Learned estimates of DFT results.

Crystal; Space group; System; Method; Remark; Result
NiGe3Sb4; I-42m; -; ML-HSE06 hybrid DFT; -; predicted band gap 0.00 eV
monolayer SnO on VS2; -; -; ML-r2SCAN+rVV10; -; unrelaxed work of separation 0.26 J/m²
orthorhombic SrHf2O5; Amm2; (010) slab; an ML model of the study of adsorption in HSE06 (starting from r2SCAN's structures); -; adsorption energy of OH by HSE06 0.98 eV
BaMn3(CO3)4; R3; -; ML-HSE06 hybrid DFT; -; predicted band gap 5.23 eV
rhombohedral AuInS2; R-3m; -; ML-r2SCAN meta-GGA; -; formation energy -0.51 eV per atom
monoclinic Rh3Sb4; C2/m; (100) slab; ML-RPBE; -; adsorption energy of C by RPBE 3.64 eV
tetragonal AlTi4Si3Se4; P-42m; -; ML-r2SCAN meta-GGA; -; predicted band gap 0.00 eV
In0.25Al0.75As0.75Sb0.25–AlxGa1−xSb (x = 0.875) heterointerface on a (001) InP substrate; -; -; ML-HSE06 + SOC; this method failed a lab check; hole barrier from the first layer into the second -0.60 eV